According to ML-r2SCAN+rVV10, Ra2La2In2P2S5 (space group R3m) has a mh of 1.1 m_e. At the ML-r2SCAN+rVV10 level, Cs3AgTe2 (space group R-3c) shows a mh of 4 m_e. At the ML-r2SCAN+rVV10 level, AgIn3Se5 (space group C222_1) shows a mh of 0.9 m_e. According to ML-r2SCAN+U, Mg3VFeO6 (space group Pmma) has a mh of 10 m_e. According to ML-HSE06 with spin-orbit coupling where it matters, averaged at 300 K, over all directions, RbLiCa4As2O2 (space group Pmm2) has a direction-averaged hole mass from HSE06 of 0.4 m_e. According to ML-r2SCAN+rVV10, Al2O2IBr (space group P4mm) has a mh of 0.8 m_e. At the ML-r²SCAN level, NaTeO2(NO3) (space group Pbcn) shows a mh of 4 m_e. At the ML model of a calculation of effective masses (r2SCAN on HSE06's structure, without spin-orbit coupling) level, BeSi3As2 (space group Cmc2_1) shows an avg. mh* of 0.4 m_e.